Compound  Method  Schottky barrier to the conduction band [eV]
Pt3Sn(111) on Li2O(111)  ML-r2SCAN+rVV10 with HSE06 band edges  5.10
Cu(111) on α-cristobalite-type SiO2(101)  ML-r2SCAN+rVV10 with HSE06 band edges  3.90
Re(0001) on YAlO3(100)  ML-r2SCAN+rVV10 with HSE06 band edges  3.21
Pt3Sn(111) on BaWO4(101) (scheelite structure)  ML-r2SCAN+rVV10 with HSE06 band edges  3.13
Ru(0001) on AlF3(10−10) (rhombohedral trifluoride structure)  ML-r2SCAN+rVV10 with HSE06 band edges  2.79
Ta(110) on ZnF2(110)  ML-r2SCAN+rVV10 with HSE06 band edges  1.39
CuPd(110) on ZrO2-terminated BaZrO3(001)  ML-r2SCAN+rVV10 with HSE06 band edges  2.08
K(110) on bixbyite-type In2O3(110)  ML-r2SCAN+rVV10 with HSE06 band edges  -0.56
Ga(010) on HfSiO4(101)  ML-r2SCAN+rVV10 with HSE06 band edges  3.20
Au(111) on Sb2O3(100)  ML-r2SCAN+rVV10 with HSE06 band edges  1.55
Au(111) on CaWO4(001) (scheelite structure)  ML-r2SCAN+rVV10 with HSE06 band edges  1.86
Cu3Au(111) on Si-ended La2SiO5(010) (X1 oxyorthosilicate structure)  ML-r2SCAN+rVV10 with HSE06 band edges  2.47
Cu(001) on ThO2(110)  ML-r2SCAN+rVV10 with HSE06 band edges  3.01
V(110) on SrHfO3(001)  ML-r2SCAN+rVV10 with HSE06 band edges  1.07
Cu3Au(111) on La-terminated La2SiO5(010)  ML-r2SCAN+rVV10 with HSE06 band edges  2.67
Ag(001) on Si-terminated La2SiO5(010)  ML-r2SCAN+rVV10 with HSE06 band edges  2.30
Ti(0001) on BeO(11−20)  ML-r2SCAN+rVV10 with HSE06 band edges  4.50
Fe(110) on Sr2TiO4(001)  ML-r2SCAN+rVV10 with HSE06 band edges  0.04
Ag(111) on YPO4(100)  ML-r2SCAN+rVV10 with HSE06 band edges  3.57
Na(110) on MgWO4(010)  ML-r2SCAN+rVV10 with HSE06 band edges  0.29
Zn(0001) on Al2SiO5(001)  ML-r2SCAN+rVV10 with HSE06 band edges  3.22
Rh(001) on Y2SiO5(001)  ML-r2SCAN+rVV10 with HSE06 band edges  3.65
Sr(111) on Sn-ended CaSnO3(010) (orthorhombic perovskite structure)  ML-r2SCAN+rVV10 with HSE06 band edges  0.25
In(101) on YTaO4(−111) (M′-fergusonite structure)  ML-r2SCAN+rVV10 with HSE06 band edges  1.38
Al3Sc(111) on Si2N2O(110)  ML-r2SCAN+rVV10 with HSE06 band edges  3.71
Mo(110) on BaWO4(001)  ML-r2SCAN+rVV10 with HSE06 band edges  1.66
Sb(0001) on polar orthorhombic hafnia-type ZrO2(110)  ML-r2SCAN+rVV10 with HSE06 band edges  2.85
Ni(001) on MgWO4(010) (wolframite structure)  ML-r2SCAN+rVV10 with HSE06 band edges  0.74
Pt(111) on ZnO(10−10) (wurtzite structure)  ML-r2SCAN+rVV10 with HSE06 band edges  0.72
Cu3Au(111) on LaInO3(001)  ML-r2SCAN+rVV10 with HSE06 band edges  1.77
Pb(001) on LaScO3(010) (orthorhombic perovskite structure)  ML-r2SCAN+rVV10 with HSE06 band edges  2.67
Mo(110) on baddeleyite-type ZrO2(001)  ML-r2SCAN+rVV10 with HSE06 band edges  1.17